Estimates for ideal, clean interfaces

| Compound | Functional | Remark | Interfacial work of separation [J/m2] |
|---|---|---|---|
| TaAs(103)/MgB2(10-11) | ML-predicted r2SCAN+rVV10 | - | 1.82 |
| ZrGe(010)/Ru(10-10) | ML-predicted r2SCAN+rVV10 | - | 4.15 |
| PaN(100)/SrSiO3(100) | ML-predicted r2SCAN+rVV10 | this method failed a lab check: work of separation | 1.02 |
| BaMoO4(001)/BaZnF4(010) | ML-predicted r2SCAN+rVV10 | - | 0.57 |